Compound  Space group  Functional  Rigidity modulus [GPa]
LaTiP2  #166  ML-r2SCAN  61